Within ML-DFT-r2SCAN, amorphous Co₇₀Zr₁₄Mo₅B₁₁ alloy (remark: a learned potential made the glass; the modulus is about 15% above a fully relaxed glass's) is found to have a Young's modulus of elasticity of 148 GPa. Within ML-DFT-PBEsol, Zr₄Al₃Co₃ in Cmcm, no. 63 is found to have a bulk resistivity at room temperature of 112 μΩ-cm. Within ML-DFT-r2SCAN, ZrFeSiAu in P4mm, no. 99 is found to have a plasma frequency of 3.33 eV. Within ML-r2SCAN+rVV10, Fm-3m MgO(100) on Fm-3m Pb(100) (remark: this method failed a lab check) is found to have an ideal work of separation of 0.46 J/m^2. a-Si₀.₈₃Mg₀.₁₇O₁.₀₅₂N₀.₅₁₈ was studied in an ML model of a learned potential, where its density equals 2.63 g cm⁻³. cubic LuRh₂(110)/cubic LiBr(110), fit 2 was studied in ML-r2SCAN+rVV10 with HSE06 band edges (remark: this method failed a lab check), where its electron barrier height equals 2.49 eV. Within ML-DFT-r2SCAN, Nb4N5 on β-Ga2O3(-201) is found to have an interfacial energy γ of 0.08 J/m^2. Within ML-DFT-r2SCAN, CaS(100) in Fm-3m, no. 225 is found to have an IP of 5.07 eV. KEr₂AgSe₄ in Cmcm, no. 63 was studied in ML-DFT-r2SCAN, where its ΔEf equals -1.73 eV/atom. Mg3Zn15Cu2Ni5Pt3 in P1 was studied in ML-DFT-r2SCAN, where its ΔEf equals -0.28 eV/atom. Migration of the Gd vacancy in GdSb₄Au₂ in P-31m, no. 162 (path: the easiest) was studied in ML-r2SCAN on a learned potential's paths, where its migration barrier Em equals 2.20 eV. Within ML-DFT-r2SCAN, an amorphous SiO₂/HfO₂ stack with an oxide layer whose cations are 50% holmium and 50% scandium (remark: a learned potential made the glass; this method failed a lab check; the HfO2 is largely crystalline) is found to have a threshold voltage shift ΔVth of -0.247 V. the YF₃(001)–Be(0001) interface was studied in ML-r2SCAN+rVV10 with HSE06 band edges, where its electron barrier height equals 4.17 eV. amorphous Ge15S71Te14 was studied in ML-r2SCAN+rVV10 (remark: a learned potential made the glass), where its per-atom formation energy equals -0.05 eV/atom. Cu₃B₄O₉ in Cmm2, no. 35 was studied in ML-DFT-r2SCAN, where its conduction-band effective mass equals 12.9 mₑ. Within ML-DFT-r2SCAN, OsGaAl(201) in Cmmm, no. 65 is found to have a γ_surf of 2.00 J/m^2.